Surrogate-model predictions for known or invented materials.

Formula  Theory  Remark  Result
La$_{x}$Bi$_{1-x}$InO$_{3}$ (x = 0.5)/PbZr$_{x}$Ti$_{1-x}$O$_{3}$ (x = 0.75) (substrate: Sr$_{0.5}$Pb$_{0.5}$TiO$_{3}$(001))  an ML model of a dielectric-dependent hybrid+SOC  this method failed a lab check  conduction band offset (PbZr$_{0.75}$Ti$_{0.25}$O$_{3}$ relative to La$_{0.5}$Bi$_{0.5}$InO$_{3}$) -0.72 eV
Sr$_{x}$Pb$_{1-x}$TiO$_{3}$ (x = 0.5)/PbZrO$_{3}$ (substrate: PbSnO$_{3}$(001))  an ML model of a dielectric-dependent hybrid+SOC  this method failed a lab check  conduction band offset (PbZrO$_{3}$ relative to Sr$_{0.5}$Pb$_{0.5}$TiO$_{3}$) 0.80 eV
β-Al$_{1.25}$In$_{0.25}$Ga$_{0.5}$O$_{3}$/β-(Al$_{x}$Ga$_{1-x}$)$_{2}$O$_{3}$ (x = 0.375) (substrate: β-AlGaO$_{3}$(001))  an ML model of a dielectric-dependent hybrid+SOC  this method failed a lab check  conduction band offset (β-Al$_{0.75}$Ga$_{1.25}$O$_{3}$ relative to β-Al$_{1.25}$In$_{0.25}$Ga$_{0.5}$O$_{3}$) 0.04 eV
YInO$_{3}$/Sr$_{x}$Pb$_{1-x}$ZrO$_{3}$ (x = 0.5) (substrate: LaScO$_{3}$(001))  an ML model of a dielectric-dependent hybrid+SOC  this method failed a lab check  conduction band offset (Sr$_{0.5}$Pb$_{0.5}$ZrO$_{3}$ relative to YInO$_{3}$) 0.00 eV
NaSbO3/BiGaO3 on CaZr0.5Ge0.5O3(001)  an ML model of a dielectric-dependent hybrid+SOC  this method failed a lab check  conduction band offset (BiGaO$_{3}$ relative to NaSbO$_{3}$) 1.63 eV
SrHfO$_{3}$/SrZr$_{x}$Hf$_{1-x}$O$_{3}$ (x = 0.5) (substrate: LaScO$_{3}$(001))  an ML model of a dielectric-dependent hybrid+SOC  this method failed a lab check  conduction band offset (SrZr$_{0.5}$Hf$_{0.5}$O$_{3}$ relative to SrHfO$_{3}$) -0.28 eV
K0.5Ag0.5NbO3/SrZrO3 on NdScO3(001)  an ML model of a dielectric-dependent hybrid+SOC  this method failed a lab check  conduction band offset (SrZrO$_{3}$ relative to K$_{0.5}$Ag$_{0.5}$NbO$_{3}$) 2.39 eV
Ba0.5Pb0.5HfO3/PbZrO3 on PrScO3(001)  an ML model of a dielectric-dependent hybrid+SOC  this method failed a lab check  conduction band offset (PbZrO$_{3}$ relative to Ba$_{0.5}$Pb$_{0.5}$HfO$_{3}$) -0.47 eV